Estimates for ideal, clean interfaces

{"compound": "CuZn (110) in contact with CaTiO3 (100)", "method": "ML-estimated r2SCAN+rVV10", "remark": "this method failed a lab check: a work of adhesion's change between two substrates", "work of separation [J/m²]": 0.9}